A fitted model's guesses for known or invented materials (not first-principles results).

According to ML-r2SCAN, rhombohedral CaNi2RuCo4 (space group R-3m) has an interband part of Im ε(ω) at a photon energy of 3 eV of 14.7.
According to ML-r²SCAN+rVV10 and r²SCAN, rhombohedral Sc2Te2S (space group R3m) has a largest longitudinal piezoelectric charge coefficient of 11.7 pC/N.